Surrogate-model predictions for materials that may not exist (not calculations).

Q: What does ML-HSE06 give for a (01-12)-oriented Cl3 In1 surface (R-3c, rhombohedral) (from the bulk band edges)?
A: The conduction band minimum below the vacuum level is 4.94 eV.

Task: estimate the ML-r2SCAN result for Ag3 Ba1 Pd1 Pt1 (P-6m2, hexagonal).
Answer: real part of the relative permittivity at 633 nm -2.7

Task: estimate the ML-HSE06 result for SnSiSe4 (I-4).
Answer: mass density 4.35 g/cm^3

Task: estimate the ML-r2SCAN shifted to the HSE06 gap result for Ba2 Cl15 F6 K3 Na12 Pt1 (P-1, triclinic).
Answer: long-wavelength limit of the optical refractive index n$_∞$ 1.590

Q: What does ML-r2SCAN+rVV10 give for Ba8 Hf3 S16 Sn1 (P2$_1$/m, monoclinic)?
A: The elastic constant C$_{66}$ is 26.1 GPa.

Q: What does ML-r2SCAN+rVV10 give for Ba2 Bi3 La2 (I2$_1$3, cubic)?
A: The net magnetic moment μ is 0.191 μB per atom.

Task: estimate the ML-r2SCAN result for Cu2 Ni7 (P-4m2, tetragonal).
Answer: localized surface plasmon resonance quality factor −ε$_1$/ε$_2$ at 633 nm 0.70

Task: estimate the ML-r2SCAN result for a (0001)-oriented Ag1 Er1 S2 surface (R-3m, rhombohedral) (remark: 4f levels left out).
Answer: estimated E$_g$(surface) 2.00 eV